Throughout this document, values are a machine-learned model's estimates of what the named functional would produce, not calculations or measurements. Some random noise has been added.

Using ML-predicted r²SCAN, we find that the work of adhesion (energy per area to part the interface into relaxed surfaces, leaving the impurity where the energy is lower) for the Tl (0001)-on-OsB<sub>2</sub> (110) interface carrying 1.2e15 atoms/cm² of nitrogen (remark: not checked against measurements) is about 0.6 J m-2.
Within ML-predicted r²SCAN+rVV10, the relaxed work of adhesion for CuAu (101) bonded to Ti-terminated TiB<sub>2</sub> (0001) with chlorine at an areal density of 9.5 nm^-2 in between (remark: this method has passed no lab check, and failed one on pairs that react) comes to 0.5 J m-2.
The ML-predicted r²SCAN+rVV10 number for the relaxed film-substrate work of separation of Al (111) on SrF<sub>2</sub> (110) with chlorine at a dose of 2.8e14 cm^-2 between them (remark: this method failed a lab check: a work of adhesion's change between two substrates) is 0.5 J m-2.
At the ML-predicted r²SCAN level, the work of separation for Sb (0001) in contact with Nb-terminated NbB<sub>2</sub> (0001) across an interface containing nitrogen at a dose of 1.8e14 cm^-2 (remark: not checked against measurements) is 1.4 J m-2.
Here the film-substrate work of separation (including relaxation, with the impurity remaining on the surface where it is more stable) for an overlayer of Pt<sub>3</sub>Sn (111) on S-terminated Ti<sub>2</sub>SC (0001) with manganese at a dose of 8.7e14 cm^-2 at the buried interface (remark: not checked against measurements) is given by ML-predicted r²SCAN as 2.5 J m-2.
The ML-predicted r²SCAN value of the relaxed work of adhesion for Sn (100) bonded to MoO<sub>2</sub> (010) with carbon at 10.2 atoms per nm² in between (remark: not checked against measurements) is 0.1 J m-2.
ML-predicted r²SCAN+rVV10 relaxed interfacial work of separation for an interface holding boron impurities at 3.8e14 cm⁻² between Au (001) and VB (111) (remark: this method has passed no lab check, and failed one on pairs that react): 3.0 J m-2.
The ML-predicted r²SCAN prediction for the interfacial work of separation of a layer of CoAl (110) on a substrate of ε-TaN-structured TaN (11-20) with 5.1e14 atoms/cm² of nitrogen sandwiched between them (remark: not checked against measurements) is 0.9 J m-2.
Method: ML-predicted r²SCAN+rVV10; property: relaxed film-substrate work of separation; structure: Li<sub>2</sub>CO<sub>3</sub> (001) covered first with an amount of hydrogen equivalent to 0.38 ML and then with Rh (111) (remark: this method failed a lab check: a work of adhesion's change between two substrates); value: about 0.47 J m-2.
